Surrogate-model predictions

According to ML-HSE06, the tungsten–lutetium complex (W_Hf–Lu_Hf) in HfO2 in #29 has a binding energy (positive if they attract) (between neutral defects) of 3.15 eV.